Machine-learning estimates for real and hypothetical materials (not calculations):

With ML-r²SCAN+rVV10, we obtain for a CoAl(110) coating on Zr-terminated orthorhombic perovskite-type SrZrO3(101) (remark: this method failed a lab check) a work of separation of 1.53 J m-2.

Calculations on an AgMg(110) coating on B-type pentoxide-type Nb2O5(110) with ML-r²SCAN+rVV10 (remark: this method failed a lab check) yield a work of separation of 1.29 J m-2.

Calculations on an Au(111) coating on fluorite-type ThO2(111) with ML-r²SCAN+rVV10 (remark: this method failed a lab check) yield a work of separation of 0.76 J m-2.

Calculations on an Os(0001) coating on zircon-type ScPO4(100) with ML-r²SCAN+rVV10 (remark: this method failed a lab check) yield a work of separation of 0.86 J m-2.

Calculations on a Zr(0001) coating on SiC(110) (zinc blende type) with ML-r²SCAN+rVV10 (remark: this method failed a lab check) yield a work of separation of 4.13 J m-2.

With ML-r²SCAN+rVV10, we obtain for RuAl(110) on SiO2(101) (α-cristobalite structure) (remark: this method failed a lab check) a work of separation of 0.30 J m-2.

With ML-r²SCAN+rVV10, we obtain for an Au(001) coating on pseudobrookite-type Ta3N5(011) (remark: this method failed a lab check) a work of separation of 1.12 J m-2.

Calculations on a Cr(110) coating on B-terminated rhombohedral MoB2-type MoB2(0001) with ML-r²SCAN+rVV10 (remark: this method failed a lab check) yield a work of separation of 4.83 J m-2.